Estimates, from a fitted model

# ML-estimated linear expansion coefficient [10⁻⁶/K]; ML-estimated heat of formation [eV/atom]; ML-estimated θ_D [K]
Ce0.77Hf0.23O2, 10 -3.8 440
Lu2Se4O11, 17 -1.8 250
Ti3Si0.89Ge0.11C2, 9 -0.9 780
BaAl6Ge2C6, 7.7 -0.23 600
Sr2CdGaSbP2, 13 -0.8 260
Rb4MnBr6, 35 -1.8 140
Zn0.32Cu1.68, 17 -0.06 340
AsOF, 30 -1.7 210
Rb2Nd2Ti3O10, 12 -3.3 440
CeSn, 14 -0.8 210
K2CdSn, 34 -0.28 170
CrSnO4, 5.7 -2.0 570
CaCoGeO4, 10 -2.3 450